Crystal	Space group	System	Theory	Remark	Result
crystalline VAg on top of HfSiO₄	-	-	ML-r²SCAN	a learned potential made the glass; this method failed a lab check	effective workfunction Φ_eff 4.1 eV
orthorhombic Ba₂CaTi₂N₂	Pbcm	-	ML-r²SCAN	-	bulk resistivity at room temperature 54 μΩ-cm
Sb₃W on top of HfO₂	-	-	ML-r²SCAN	a learned potential made the glass	unrelaxed work of separation 0.3 J m⁻²
cubic MgGa₂O₄	Fd3̄m	Mgᵢ center	ML-r2SCAN with HSE06 band edges	further charges may be stable	transition level ε(0/1+) measured from the VBM 5.1 eV
triclinic NaCl·2H₂O	P1̄	-	ML-r2SCAN+rVV10	-	K_0 20 GPa
RaFe(TeO4)2	R-3	-	ML-r2SCAN+U	-	effective mass of electrons 0.4 m_0
PrCuAs2	P4/nmm	(001) surface	an ML model of the study of adsorption in HSE06+D4 (starting from r2SCAN's structures)	-	E_ads of CH₃ (HSE06+D4) 0.4 eV
ζ-Fe2N-structured Mo₂C(111)–Pd(001) interface	-	-	ML-r2SCAN+rVV10	this method failed a lab check	work of separation 4.0 J m⁻²
triclinic NaZnHV₂O₇	P1̄	for T = 300 K	ML-r²SCAN	-	phonon thermal conductivity of the isotopically pure crystal 1.7 W/(m·K)
Pt₂Ge–Ga₂AsP(110) interface	-	-	ML-r²SCAN	-	interfacial energy 0.4 J m⁻²
amorphous SiO₂/HfO₂ with a mixed-oxide dipole layer (50% Ga, 50% Eu)	-	-	ML-r²SCAN	a learned potential made the glass; this method failed a lab check; the HfO2 is largely crystalline	threshold voltage shift -0.21 V
La6AlGe	I4/mmm	-	ML-r²SCAN	-	predicted band gap 0.0 eV